Compound, Space group, Functional, Interband ε2 averaged over 800–2500 nm
Ca2Sc3Zn10Si3Pd2, "P6_3/mmc, no. 194", ML-r2SCAN, 36.5
Al4Co5Si2, "P-3m1, no. 164", ML-r2SCAN, 21.8